Machine-learning estimates, not calculations

Q: What does surrogate DFT-HSE06 give for the complex formed by a Mo substitutional on Zn and Co at an interstitial site in zincite (OZn)?
A: The binding energy E_b (Mo_Zn (q = +1) + Co_i (q = +1) ⇌ (Mo_Zn-Co_i) (q = +2), positive if bound) is -0.43 eV.

Q: What does surrogate DFT-HSE06 give for Hf on Al's site next to Sn on Al's site in alpha-Al2O3 [R-3c] (remark: shallow levels aren't counted)?
A: The (2+/0) level relative to the valence band maximum is 4.84 eV.

Task: estimate the surrogate DFT-HSE06 result for the complex formed by a Sr substitutional on Si and Co at an interstitial site in sinoite (N2OSi2) (remark: shallow levels aren't counted).
Answer: (1−/3−) level relative to the valence band maximum 6.31 eV

Q: What does estimated DFT-r2SCAN give for migration of the S_C–V_C pair in C [Fd-3m] (diamond-cubic, +2 charge state)?
A: The migration barrier is 7.79 eV.